A fitted model's guesses for materials that may not exist

Ti3Ga on AlGaN2(000-1) was studied in ML-r2SCAN with HSE06 band edges (remark: this method failed a lab check), where its electron barrier equals 0.9 eV.

Sc3PdGe3 (space group C2/m) was studied in ML-r²SCAN, where its plasma frequency equals 2.4 eV.